Every entry in this file is a machine-learned estimate of what the listed functional would return, not a calculated or measured result. Some random noise has been added.

With estimated HSE06, the neutral binding energy (referenced to the two isolated neutral defects, positive if pairing is favoured) for a complex of Zn occupying one C site and substitutional Mg at nearest-neighbour separation in C is 3.9 eV.
In the estimated HSE06 description of Ba occupying one Ge site directly beside the N interstitial in SiGe, ordered as zinc blende (the real alloy is random), the complex binding energy (sum of the two neutral formation energies minus that of the neutral pair) is about 3.2 eV.
This section concerns Cr(110) on Zr-ended orthorhombic perovskite-type SrZrO3(101) with 10.4 atoms/nm² of Cr trapped beneath the film (remark: this method failed a lab check: a work of adhesion's change between two substrates), whose work of adhesion (energy per area to part the interface into relaxed surfaces, leaving the impurity where the energy is lower) in estimated r2SCAN+rVV10 is about 2.1 J/m².
Applied to the Mg_Si substitutional defect sitting between the amorphous TiO2 film and the Si(001) surface (remark: an idealized interface; a learned potential made the glass), estimated r2SCAN gives the interfacial segregation energy as -2.70 eV.
Estimated r2SCAN predicts the interface segregation energy (lowest-energy interface site minus semiconductor bulk site) for one As atom in place of a host Si atom placed at the Ni5Ga3 (relaxed from COD 1523251)-on-Si(111) interface (remark: an idealized interface) to be -0.48 eV.
In the case of interstitial Cr adjacent to the B_i defect in InP, the pair binding energy (neutral charge states, negative if unbound) from estimated HSE06 is about 2.6 eV.
This section concerns a film of Cr(110) on bixbyite-type Y2O3(110) with O at a dose of 1.0e15 cm^-2 at the interface (remark: not checked against measurements), whose work of separation (relaxed separated slabs minus the joined interface, per unit area, with the impurity on its preferred side) in estimated r2SCAN is 0.67 J/m².
The predicted defect-pair binding energy for the 1NN complex of one Ba atom in place of a host Si atom with one F atom in place of a host Si atom in Si (remark: all defects neutral), using estimated HSE06, is about 3.65 eV.
What does estimated r2SCAN give for the interfacial segregation energy of interstitial vanadium at the interface of Er3Si5 (AlB2 type with ordered vacancies) on Si(110) (remark: an idealized interface)? about -2.3 eV.
According to estimated HSE06, the neutral-pair binding energy for litharge-type SnO with a single Na atom replacing Sn sitting right next to F at a site normally held by O equals 1.1 eV.
